Estimates, from a fitted model

For each compound: ML-estimated band-gap energy [eV]; ML-estimated highest Raman-active frequency [cm⁻¹]
Cs2ZnC2O6 is 5.65, 1444
Mn2Ge0.2Sn0.8Se4 is 1.35, 250
NaVZnO4 is 3.05, 886
CdGa2Se2S2 is 2.90, 340
TlInTe3 is 0.77, 183
lutetium bromide is 5.25, 209
Ag2Sr0.98Ca0.02GeS4 is 1.80, 399
La0.92Y0.08H3 is 2.00, 1555
SrNd2NiO5 [Immm] is 2.40, 723
BaHoCuSe3 is 1.98, 194
Er3.92Eu0.08Si2S3O7 is 3.57, 886
Ni0.3O6Sr2TeZn0.7 is 3.97, 766
Al0.37B0.63N is 5.97, 1104
IF3 is 3.13, 601
Sr2.99Mn0.01InSe7 is 1.91, 239
Cr1.96Bi0.04O3 is 2.98, 684
Sc2Si0.95Ge0.05O5 is 6.37, 1013
Li0.08Ag0.92InSe2 is 1.36, 273
TlCu1.8Fe0.2Se2 is 0.74, 225
Te0.8Pt0.2As [P-3m1] is 0.51, 208
Ag0.05Cu0.95CrO2 is 3.10, 715
(NH4)2PtBr6 is 2.07, 2361
Ba2SmBiS5 is 1.90, 324
Ba6Mg15Se11S10 is 3.49, 333
Zn0.93Ca0.07O [P6_3mc] is 3.30, 589
Ba3Bi(PO4)3 is 4.01, 1084
Al2FeTaO6 is 2.52, 857
ErBi2W2Au3O15 is 2.37, 859
Sr3Mg3AlSb5 is 1.01, 307
La5Cu6Se4Cl7 is 2.32, 247
BaAlNbO5 is 3.75, 953
Na2Mg3S4O12 is 6.28, 1083